## RbKOHCl (space group #11), (001) slab, from the bulk band edges
ML-r2SCAN meta-GGA results
ionization potential (IP): 4.85 eV

## AlInLi₂Te₄ (space group #121), (001) slab, from the bulk band edges
ML-r2SCAN meta-GGA results
ionization potential (IP): 4.70 eV